Properties predicted by machine learning (not first-principles results)

Ti4MoCo(01-13) surface (space group P-3m1) | ML-RPBE | COOH adsorption energy using the revised PBE functional of Hammer, Hansen and Nørskov: -2.31 eV
amorphous Si60Y34Ti6 oxynitride with 38% N | ML-HSE (remark: a learned potential made the glass) | estimated E_g including tail states: 3.58 eV
amorphous Si54Zr17Mg17Al12 oxynitride with 18% N | ML-r2SCAN+rVV10 (remark: a learned potential made the glass) | formation energy E_f: -2.73 eV/atom
PrAsS (space group Pnma), (001) surface, from the bulk band edges | ML-HSE (remark: 4f levels left out) | ionization potential (IP): 5.50 eV
NiAl(110)/GeO2(100) (rutile structure) interface | ML-r2SCAN+rVV10 with HSE06 band edges | electron barrier height: 0.01 eV
Sc7O6N3 (space group Pc), S on O's site | ML-HSE (remark: further charges may be stable) | (1+/0) CTL above the VBM: 0.33 eV
Nb5Si3/SiGe(001) | ML-r2SCAN with HSE06 band edges (remark: this method failed a lab check) | electron barrier height: 0.58 eV
SrMgSn(PO4)2 (space group P21/m) | ML-r²SCAN | m_e*: 1.88 mₑ
CaAgAl4 (space group C2/m), (100) surface | ML-r²SCAN | surface energy per unit area: 0.92 J/m²
NiCoFeO4 (space group P4122), T = 300 K | ML-r2SCAN+U | isotopically pure lattice thermal conductivity: 29.4 W/m-K
P-3m1 ZrTe2(0001) on P42/nmc ZrO2(100) | ML-r2SCAN+rVV10 with HSE06 band edges (remark: this method failed a lab check) | electron barrier height: 3.82 eV
ordered Zr1.5Ti0.5Pd (space group Pm-3m) | ML-r²SCAN | free-carrier plasma frequency: 3.68 eV
PbBi2S4(10-14) surface (space group R-3m), from the bulk band edges | ML-HSE | ionization potential (IP): 5.23 eV
a-(La2O3)0.869(SiO2)0.131 | ML-r2SCAN+rVV10 (remark: a learned potential made the glass) | ρ: 6.07 g/cm³
cubic YN(100) deposited on β-Mg2Si(110) | ML-r2SCAN+rVV10 (remark: this method failed a lab check) | interface separation energy: 0.98 J/m²
Au3Ge8(021) surface (space group Cmmm) | ML-r²SCAN | surface energy per unit area: 0.62 J/m²